{"formula": "Ca3Rh/amorphous HfO2 gate stack", "xc": "ML-r²SCAN", "remark": "a learned potential made the glass; this method failed a lab check", "eWF [eV]": 3.26}
{"formula": "LaxY1−xLuO3 (x = 0.5)/BaxPb1−xZrO3 (x = 0.5) heterojunction on PbZrO3(001)", "xc": "an ML model of a dielectric-dependent hybrid with spin–orbit coupling", "remark": "this method failed a lab check", "valence band lineup (La0.5Y0.5LuO3 measured from Ba0.5Pb0.5ZrO3) [eV]": -0.05}